Output of a DFT surrogate (not calculations)

crystal & symmetry & system & theory & remark & E$_{form}$ (E$_F$ at midgap) [eV] \\
\hline
MgAuScO$_3$ & R3m, #160 & Sc-site vacancy (V$_{Sc}$), in the growth that favours it most & ML-r²SCAN with HSE06 band edges & further charges may be stable & 0.87 \\